{"formula": "tetragonal yttrium sulfide fluoride", "sg": "P4/nmm, no. 129", "case": "point defect In_Y", "xc": "ML-HSE06", "remark": "further charges may be stable", "(-/0) acceptor level above the valence band [eV]": 2.06}
{"formula": "monoclinic Cs2RbPaSe4", "sg": "P2/m, no. 10", "case": "point defect V_Se", "xc": "ML-DD-RSH-CAM", "remark": "further charges may be stable", "(-/0) acceptor level above the valence band [eV]": 2.90}
{"formula": "CaS", "sg": "R3m", "case": "Bi on Ca's site", "xc": "ML-r²SCAN+rVV10 with HSE06 band edges", "remark": "further charges may be stable", "(-/0) acceptor level above the valence band [eV]": 2.74}
{"formula": "monoclinic Y2Ti2Ge2S2O9", "sg": "C2, no. 5", "case": "point defect N_O", "xc": "ML-r2SCAN", "remark": "further charges may be stable", "(-/0) acceptor level above the valence band [eV]": 0.63}
{"formula": "hexagonal K2ZrHf3O9", "sg": "P63/m, no. 176", "case": "point defect Nb_Zr", "xc": "ML-DD-RSH-CAM", "remark": "further charges may be stable", "(-/0) acceptor level above the valence band [eV]": 6.11}
{"formula": "monoclinic Ba2B4Se13", "sg": "P21/c, no. 14", "case": "point defect Cr_Se", "xc": "ML-DD-RSH-CAM", "remark": "further charges may be stable", "(-/0) acceptor level above the valence band [eV]": 1.44}
{"formula": "tetragonal Ag2MgSnS4", "sg": "I-4, no. 82", "case": "point defect Sb_Sn", "xc": "ML-HSE06", "remark": "further charges may be stable", "(-/0) acceptor level above the valence band [eV]": 1.71}
{"formula": "2H-silver aluminum oxide", "case": "point defect P_O", "xc": "ML-HSE06", "remark": "further charges may be stable", "(-/0) acceptor level above the valence band [eV]": 2.01}
{"formula": "monoclinic BaHf4N6", "sg": "Pm, no. 6", "case": "point defect Ru_Hf", "xc": "ML-HSE06", "remark": "further charges may be stable", "(-/0) acceptor level above the valence band [eV]": 1.16}
{"formula": "cubic Tl2ZrTe3", "sg": "P-43m, no. 215", "case": "point defect V_Zr", "xc": "ML-HSE06", "remark": "further charges may be stable", "(-/0) acceptor level above the valence band [eV]": 0.35}
{"formula": "monoclinic bismuth selenite", "sg": "P21/c, no. 14", "case": "point defect As_O", "xc": "ML-r²SCAN with HSE06 band edges", "remark": "further charges may be stable", "(-/0) acceptor level above the valence band [eV]": 2.47}
{"formula": "orthorhombic Ag2Ga2TeS3", "sg": "Fddd, no. 70", "case": "point defect V_S", "xc": "ML-DD-RSH-CAM", "remark": "further charges may be stable", "(-/0) acceptor level above the valence band [eV]": 1.66}
{"formula": "monoclinic Na3BP2", "sg": "P21/c, no. 14", "case": "point defect Ni_Na", "xc": "ML-HSE06", "remark": "further charges may be stable", "(-/0) acceptor level above the valence band [eV]": 1.98}
{"formula": "rhombohedral ScWN3", "sg": "R3c, no. 161", "case": "point defect V_Sc", "xc": "ML-r²SCAN with HSE06 band edges", "remark": "further charges may be stable", "(-/0) acceptor level above the valence band [eV]": 1.14}
{"formula": "Ag3BO3", "sg": "R-3c", "case": "Ge on B's site", "xc": "ML-HSE06", "remark": "further charges may be stable", "(-/0) acceptor level above the valence band [eV]": 1.56}
{"formula": "monoclinic SrGa2Ge2O8", "sg": "P21/c, no. 14", "case": "point defect Bi_O", "xc": "ML-DD-RSH-CAM", "remark": "further charges may be stable", "(-/0) acceptor level above the valence band [eV]": 5.90}
{"formula": "cubic Ba2YSbO6", "sg": "Fm-3m, no. 225", "case": "point defect Mg_Y", "xc": "ML-r²SCAN with HSE06 band edges", "remark": "further charges may be stable", "(-/0) acceptor level above the valence band [eV]": 0.80}
{"formula": "orthorhombic AgCd2BS4", "sg": "Pmn21, no. 31", "case": "point defect S_B", "xc": "ML-HSE06", "remark": "further charges may be stable", "(-/0) acceptor level above the valence band [eV]": 1.25}
{"formula": "monoclinic barium selenite", "sg": "P21/m, no. 11", "case": "point defect N_O", "xc": "ML-r²SCAN with HSE06 band edges", "remark": "further charges may be stable", "(-/0) acceptor level above the valence band [eV]": 2.15}
{"formula": "rhombohedral RaZr4(ClO4)6", "sg": "R-3, no. 148", "case": "point defect V_O", "xc": "ML-DD-RSH-CAM", "remark": "further charges may be stable", "(-/0) acceptor level above the valence band [eV]": 6.40}
{"formula": "Na2LiGaP2", "sg": "P63/m", "case": "Cr on Ga's site", "xc": "ML-r²SCAN with HSE06 band edges", "remark": "further charges may be stable", "(-/0) acceptor level above the valence band [eV]": 1.14}
{"formula": "orthorhombic ordered Ga0.2Al0.8P", "sg": "Imm2, no. 44", "case": "point defect N_Ga", "xc": "ML-r²SCAN with HSE06 band edges", "remark": "further charges may be stable", "(-/0) acceptor level above the valence band [eV]": 1.61}
{"formula": "orthorhombic BaLaCuS3", "sg": "Pnma, no. 62", "case": "point defect Al_La", "xc": "ML-r²SCAN+rVV10 with HSE06 band edges", "remark": "further charges may be stable", "(-/0) acceptor level above the valence band [eV]": 2.07}
{"formula": "Cs2PdPt2S4", "sg": "Fmmm", "case": "Co on Pt's site", "xc": "ML-DD-RSH-CAM", "remark": "further charges may be stable", "(-/0) acceptor level above the valence band [eV]": 2.08}